Q: What does ML-r2SCAN+rVV10 give for glassy Hf$_{0.56}$Nb$_{0.25}$Ge$_{0.19}$O$_x$ (remark: a learned potential made the glass)?
A: The density ρ is 7.0 g/cc.

Task: estimate the ML-r2SCAN+rVV10 result for glassy Zr$_{0.95}$La$_{0.05}$O$_x$ (remark: a learned potential made the glass).
Answer: density ρ 5.6 g/cc

Task: estimate the ML-r2SCAN+rVV10 result for amorphous Si80Zr20 oxynitride with 63% N (remark: a learned potential made the glass).
Answer: density ρ 3.4 g/cc

Q: What does ML-r2SCAN+rVV10 give for glassy Hf$_{0.49}$Al$_{0.34}$Y$_{0.17}$O$_x$ (remark: a learned potential made the glass)?
A: The density ρ is 7.0 g/cc.

Task: estimate the ML-r2SCAN+rVV10 result for amorphous In79Fe10Pb7Al4 oxide (remark: a learned potential made the glass).
Answer: density ρ 6.7 g/cc

Task: estimate the ML-r2SCAN+rVV10 result for glassy Te$_{0.45}$Sb$_{0.3}$S$_{0.13}$Se$_{0.12}$ (remark: a learned potential made the glass).
Answer: density ρ 5.4 g/cc

Q: What does ML-r2SCAN+rVV10 give for amorphous Sn64In18Ge18 oxide (remark: a learned potential made the glass)?
A: The density ρ is 6.3 g/cc.

Q: What does ML-r2SCAN+rVV10 give for amorphous Ti57La30Nb13 oxide (remark: a learned potential made the glass)?
A: The density ρ is 4.9 g/cc.